Estimates, from a fitted model

Columns: ML-estimated thermal conductivity [W/mK]; ML-estimated volume per atom V₀ [Å³]; ML-estimated Debye temperature θ_D [K]; ML-estimated temperature of fusion [kelvins]
Ti₁.₀₀₇S₁.₉₄Te₀.₀₆ 3.80 19.49 322 1426
Ca0.36Sr0.64F2 3.78 15.19 406 1578
Al₂Ge₀.₇Si₀.₃O₅ 6.4 10.51 755 1916
Rb5Co3SnP6 1.64 26.1 219 1082
Al₀.₆B₀.₄N (space group P6₃mc) 26.7 8.98 1052 1942
Ba₃Al₂S₆ 1.04 26.5 240 1513
AlSiAs₃ 4.56 20.4 339 1136
CuNiSb 52 15.15 305 1200
Ce(AsC)2 5.5 19.05 260 1343
NiCuO₂ 10.9 9.90 439 1690
RbTlS 0.75 32.8 128 842
Cd₀.₉₇Cu₀.₀₃O 6.2 13.00 338 1558
ZrO0.44Se1.56 3.85 21.9 243 1641
CaZnAsF 2.66 17.76 349 1505
Na₂K₀.₉Pd₀.₁Sb 1.14 30.1 227 948
CsY₀.₂Lu₀.₈H₄ 1.64 17.56 213 962
Rb2PdAs2 0.91 30.8 159 951
Rb₄PdCl₆ 0.73 31.2 162 745
LaP₃ 2.52 21.5 314 1505
SrAuCF₉ 0.79 14.88 186 518
ErCo₀.₄Ir₁.₆Pd (space group Pmma) 16.3 16.57 241 1761
In₄Si₃ (space group P6₃) 4.06 24.2 244 686
AlS₂NCl₃.₈₄Br₀.₁₆ 1.31 27.3 160 318
LiGa₁.₀₃In₀.₉₇AgSe₄ 1.07 25.0 212 1114
Sr₂Cs₂SnF₈ 0.66 20.0 218 1027
Ba₃Al₄O₉ 2.59 15.67 375 2064
Si₂Hg₃S₆ 0.90 23.2 173 887
RbTaSe₂ 2.49 23.6 245 1622
Y5Lu3O12 7.9 14.63 434 2613
Gd₀.₂Lu₀.₈N 6.1 13.79 461 2904
Ge5Mg6Mn2 3.19 18.60 354 1096
Zn₃Ge₃Te₃As₈ 2.07 24.1 249 923